Estimates, from a fitted model

ML-estimated band gap energy [electron-volts]
In2MnO3.43Se0.57, 2.1
MgBi0.63Ga1.37O4, 3.5
InAs0.57Sb0.43, 0.13
BaCdGeS4 (Ama2), 3.3
B2Ge0.1Si1.9O7 (C2/m, no. 12), 7.6
K3Bi2Br9, 2.6
W2OCl2, 2.0
GaTe4Mo4O4, 0.45
Ag5.64Cu0.36PS5Br, 2.0
Li0.95Rb0.05NbF6, 6.5
PbTe0.76Se0.24, 0.26
BaSbO2I, 3.3
Ce2As4H8SO17, 3.7
Sr0.99Eu0.01Al12Te19, 2.0
EuHg0.98Mg0.02SnSe4, 1.8
Ag3MoO4F (Pnma, no. 62), 3.0
LaMoN3, 1.1
La3SiAgTe7, 1.3
Mg3H14Se3N2O16 (Cmc21), 5.3
RbCl3, 3.3
Sr3FeSe4Cl, 1.3
Cd0.85Zn0.15Te, 1.6
La1.2Y0.8WO6, 3.8
Rb2NbAgTe4, 1.4
Tl0.048Rb0.752Fe1.6SeS, 0.71
ZrAgSbS4, 1.5
Li2MoO3, 1.4
Gd0.96Co0.92Ni0.08O3, 1.3
CuHfS7Y3, 2.0
Sr2Ge(TeH)8, 1.3
BaNaAlTe3, 2.4
Ga0.9Be0.1Sb0.9S0.1, 0.8